Machine-learning estimates, not calculations

Compound & Method & Remark & Work of separation W_sep [J/m^2] \\
\hline
Co(100) [Fm-3m]/NiAs(10-11) [P6_3/mmc] & ML-predicted r2SCAN+rVV10 & - & 3.4 \\
Ni(111) [Fm-3m]/Cu2O(110) [Pn-3m] & ML-predicted r2SCAN+rVV10 & this method failed a lab check: work of separation & 2.3 \\
MoTe2(001) [P2_1/m]/AlGaN2(010) [Pmc2_1] [wurtzite (10-10)] & ML-predicted r2SCAN+rVV10 & this method failed a lab check: work of separation & 0.5 \\
Fd-3m YNi2(100) on P4/mmm MnGa(001) & ML-predicted r2SCAN+rVV10 & - & 3.4 \\
Cs2PtCl6(111) [Fm-3m]/InN(0001)A [P6_3mc] & ML-predicted r2SCAN+rVV10 & - & 0.8 \\
Ir3Si(101) [I4/mcm]/TiH2(101) [I4/mmm] & ML-predicted r2SCAN+rVV10 & - & 3.8 \\
Ba3Nb2O8(0001) [R-3m]/YVO4(110) [I4_1/amd] & ML-predicted r2SCAN+rVV10 & - & 0.8 \\
KLaS2(10-14) [R-3m]/CuGaS2(101) [I-42d] & ML-predicted r2SCAN+rVV10 & - & 0.6 \\
Ta3B2(110) [P4/mbm]/GaSe(0001) [P-6m2] & ML-predicted r2SCAN+rVV10 & this method failed a lab check: work of separation & 1.4 \\
TaN(11-20) [P-62m]/ScAuSn(100) [F-43m] & ML-predicted r2SCAN+rVV10 & this method failed a lab check: work of separation & 2 \\
Ir3Ge7(110) [Im-3m]/Cd(10-11) [P6_3/mmc] & ML-predicted r2SCAN+rVV10 & - & 1.9 \\
CuZn(110)/lithiophosphate-type Li3PO4(110) & ML-predicted r2SCAN+rVV10 & this method failed a lab check: a work of adhesion's change between two substrates & 0.5 \\